Furthermore, TbSIn$_5$ (space group P4/mmm, #123) exhibits an ML-estimated resistivity of 103 μΩ·cm.